Estimated by a model fitted to DFT

crystal	symmetry	case	method	remark	thermodynamic charge transition level (+2/+1) from the valence band [eV]
monoclinic HfO2	P21/c	substitutional N on the O site adjacent to Lu at a site normally held by Hf	ML-estimated HSE06	shallow levels aren't counted	1.53